Surrogate-model predictions

When bcc K(100) on cubic Ir3Ge7(100) is calculated with estimated r2SCAN+rVV10, the work of separation is 1.32 J/m².